Approximate values from a learned model

Crystal; Symmetry; System; Method; Remark; Result
B₆AsP₅; P3m1, #156; hydrogen interstitial; an ML model of the study of a defect (r2SCAN, against HSE06's band edges); further charges may be stable; E_form (mid-gap Fermi level, growth conditions favoring the defect) 3.2 eV
Rh₉Cr₃Ti₃Ta₄Ba₂O₃₆; P2₁, #4; -; ML-r2SCAN; -; rigidity modulus 94 GPa
W₃Ta₂Si₁₀; Cccm, #66; -; ML-r2SCAN; -; bulk modulus 221 GPa
HfC on Si(001); -; -; ML-r2SCAN with HSE06 band edges; this method failed a lab check; electron Schottky barrier 0.3 eV
SiGe (34.375% Ge)/SiGe (75% Ge) heterojunction (substrate: GaAs(001)); -; -; ML-HSE06+SOC; this method failed a lab check; valence band offset ΔEv (positive if lower in Si₀.₂₅Ge₀.₇₅) -0.2 eV
Ga₂In₉V; C2, #5; -; ML-r2SCAN; -; Drude plasma frequency 3.7 eV
InAsSb (12.5% Sb)/ZnMgTe (31.25% Zn) heterojunction (substrate: In₀.₀₆₂₅Ga₀.₉₃₇₅Sb(001)); -; -; ML-HSE06+SOC; this method failed a lab check; conduction band offset ΔEc (positive if lower in InAs₀.₈₇₅Sb₀.₁₂₅) 1.7 eV
cubic BaNbO₃ (110) on a cubic SrS (100) substrate; -; -; ML-r2SCAN+rVV10; this method failed a lab check; ideal work of separation (W_sep) 0.7 J m⁻²